According to ML-DFT-r2SCAN, SrCaF$_{4}$ (strontium calcium fluoride) (P4/mmm, #123) has a predicted dE_g/d ln V of -4.75 eV.
At the ML-r2SCAN+rVV10 level, CaEr$_{2}$Te$_{4}$ (calcium erbium telluride) (P2/m, #10) (temp. 300 K) shows a median v$_{g}$ (heat carriers) of 1.61 km s⁻¹.
At the ML-DFT-r2SCAN level, MnCoGa2 (R-3m) shows an imaginary dielectric function ε$_{2}$ (interband only) at 3 eV of 13.1.
According to ML-DFT-r2SCAN, CaPtTeO$_{6}$ (P-3m1, #164) has a Debye temperature θ$_{D}$ of 417 K.
At the ML-r2SCAN shifted to the HSE06 gap level, LiLuW$_{2}$O$_{8}$ (lithium lutetium tungsten oxide) (C2/c, #15) shows a refractive index n (λ → ∞) of 2.11.
According to ML-DFT-r2SCAN, VNiSi$_{4}$ (vanadium nickel silicide) (C2/m, #12) has an unscreened Drude plasma energy of 3.61 eV.
At the ML-r2SCAN+rVV10 level, arsenic oxytrifluoride (Cmcm, #63) (temp. 300 K) shows a median phonon mean free path for heat conduction of 9.1 nm.
At the ML-r2SCAN shifted to the HSE06 gap level, NaLi3Sc8Cd4P12O48 (P-1) shows a birefringence at 589 nm of 0.028.
According to ML-DFT-r2SCAN, Ca$_{6}$Ta$_{2}$NbN$_{9}$ (calcium tantalum niobium nitride) (C2/c, #15) has an average longitudinal optical (LO) phonon energy of 64.2 meV.
According to ML-r2SCAN+rVV10 with HSE06 band edges, F on S's site in Cs2Ni3S4 (P63/mmc) (remark: further charges may be stable) has a donor level (+/0) below E$_{c}$ of 1.61 eV.
According to ML-r2SCAN shifted to the HSE06 gap, K$_{2}$Na$_{3}$AlO$_{4}$ (potassium sodium aluminum oxide) (Ibam, #72) has a direct absorption onset at α = 10 μm⁻¹ of 5.64 eV.
At the ML-r2SCAN+rVV10 level, Cu (111) on RhSi (110) shows an interlayer distance at the interface of 1.60 angstrom.